Machine-learning estimates for known or invented materials

## La3Pd4P2 in C2/m
ML-r2SCAN results
elastic constant (C12): 85 GPa

## GaEr3S6 in P21/m
ML-r²SCAN shifted to the HSE06 gap results
birefringence at long wavelengths: 0.036